formula & space group & method & max. longitudinal piezo coefficient e [C/m²] \\
\hline
tetragonal FeCrSbO$_{6}$ & No. 102 & ML-r2SCAN+U and HSE06 & 0.3 \\
BiCoO3 & R3c & ML-r2SCAN meta-GGA & 4.3 \\
orthorhombic KGdThTe$_{6}$ & No. 44 & ML-r2SCAN+rVV10 and r2SCAN & 0.3 \\
tetragonal Ag$_{2}$ZnSbS$_{4}$ & No. 121 & ML-r2SCAN meta-GGA & 0.2 \\
tetragonal ZnGaScSe$_{4}$ & No. 82 & ML-r2SCAN+rVV10 and r2SCAN & 0.1 \\
cubic Ga$_{3}$AlP$_{4}$ & No. 215 & ML-r2SCAN meta-GGA & 0.1 \\
monoclinic Cs$_{4}$In$_{15}$Ag$_{3}$Te$_{28}$ & No. 4 & ML-r2SCAN meta-GGA & 0.2 \\
monoclinic Li$_{2}$MoO$_{4}$(SeO$_{3}$) & No. 4 & ML-r2SCAN meta-GGA & 0.4 \\
rhombohedral PbP$_{2}$Se$_{6}$ & No. 146 & ML-r2SCAN+rVV10 and r2SCAN & 0.2 \\
AlTiTaO6 & C2221 & ML-r2SCAN+U and HSE06 & 0.3 \\
orthorhombic BaSrCdSb$_{2}$ & No. 36 & ML-r2SCAN+rVV10 and r2SCAN & 0.8 \\
BaAl2SiO6 & Cc & ML-r2SCAN meta-GGA & 0.7 \\